Machine-learning estimates, not calculations

1. CdSnAs₂(101)/c-BN(110) interface: ML-estimated r²SCAN+rVV10 work of separation W_sep 0.33 J/m2
2. NbPd₃(101)/TaSb₂(001) interface: ML-estimated r²SCAN+rVV10 work of separation W_sep 3.99 J/m2
3. Bi(011̄2)/InSe(0001) (P6₃/mmc) interface: ML-estimated r²SCAN+rVV10 (remark: this method failed a lab check: work of separation) work of separation W_sep 0.24 J/m2
4. Ce(001) in contact with LaOBr(001) (matlockite type): ML-estimated r²SCAN+rVV10 (remark: this method failed a lab check: a work of adhesion's change between two substrates) work of separation W_sep 0.74 J/m2
5. MgRh₂O₄(110)/ZnGa₂O₄(110) interface: ML-estimated r²SCAN+rVV10 work of separation W_sep 3.01 J/m2
6. Fe(111)/InN(0001)A interface: ML-estimated r²SCAN+rVV10 (remark: this method failed a lab check: work of separation) work of separation W_sep 2.52 J/m2
7. Pt₃Sn(111) in contact with Si-ended Ti₃SiC₂(0001) (312 MAX type): ML-estimated r²SCAN+rVV10 (remark: this method has passed no lab check, and failed one on pairs that react) work of separation W_sep 3.66 J/m2
8. Pm-3m YAg(110) on F-43m CuCl(100): ML-estimated r²SCAN+rVV10 (remark: this method failed a lab check: work of separation) work of separation W_sep 2.06 J/m2
9. Tc(101̄1)/SrPd₅(101̄0) interface: ML-estimated r²SCAN+rVV10 work of separation W_sep 4.19 J/m2
10. PbSe(110)/CaF₂(110) interface: ML-estimated r²SCAN+rVV10 work of separation W_sep 0.4 J/m2
11. Fd-3m Bi2Ir2O7(100) on P4/nmm ZrSiS(001): ML-estimated r²SCAN+rVV10 work of separation W_sep 0.87 J/m2
12. Pt(111)/LiI(100) interface: ML-estimated r²SCAN+rVV10 (remark: this method failed a lab check: work of separation) work of separation W_sep 0.89 J/m2
13. CuAl(001)/LaCu₂(101̄0) interface: ML-estimated r²SCAN+rVV10 work of separation W_sep 2.81 J/m2
14. Pt₂B(0001)/SiS₂(100) interface: ML-estimated r²SCAN+rVV10 (remark: this method failed a lab check: work of separation) work of separation W_sep 0.75 J/m2
15. rhombohedral MoS₂(0001)/BiO₂(100) interface: ML-estimated r²SCAN+rVV10 work of separation W_sep 0.23 J/m2
16. Ag(001) on Ti-ended CaTiO3(010) (orthorhombic perovskite structure): ML-estimated r²SCAN+rVV10 (remark: this method failed a lab check: a work of adhesion's change between two substrates) work of separation W_sep 0.86 J/m2
17. ThRh₃(100)/hexagonal CdS(101̄0) interface: ML-estimated r²SCAN+rVV10 (remark: this method failed a lab check: work of separation) work of separation W_sep 2.42 J/m2
18. P63/mmc Ta3AlC2(0001) on Fm-3m NaI(100): ML-estimated r²SCAN+rVV10 (remark: this method failed a lab check: work of separation) work of separation W_sep 0.54 J/m2
19. TiN(100)/GeSe(100) interface: ML-estimated r²SCAN+rVV10 (remark: this method failed a lab check: work of separation) work of separation W_sep 0.83 J/m2
20. KNdTe₂(0001)/MgCl₂(0001) interface: ML-estimated r²SCAN+rVV10 work of separation W_sep 0.17 J/m2
21. P42/mnm TaO2(100) on Fm-3m GeTe(100): ML-estimated r²SCAN+rVV10 (remark: this method failed a lab check: work of separation) work of separation W_sep 0.3 J/m2
22. CuAu(101) in contact with Pd₂Si(112̄1) (Fe2P type): ML-estimated r²SCAN+rVV10 (remark: this method has passed no lab check, and failed one on pairs that react) work of separation W_sep 2.66 J/m2
23. Pm-3m CsBr(110) on P63mc CdS(11-20): ML-estimated r²SCAN+rVV10 work of separation W_sep 0.29 J/m2
24. Pm-3m LaPd3(110) on R-3m Ti8C5(01-15): ML-estimated r²SCAN+rVV10 work of separation W_sep 3.47 J/m2